Estimated by a model fitted to DFT

Hf (10-10)/TaRu (101) interface by ML-predicted r2SCAN+rVV10 → ideal work of separation 4.37 J/m2
interface between In (101) and N-terminated antiperovskite-structured Ti3AlN (111) by ML-predicted r2SCAN+rVV10 (remark: this method has passed no lab check, and failed one on pairs that react) → ideal work of separation 1.52 J/m2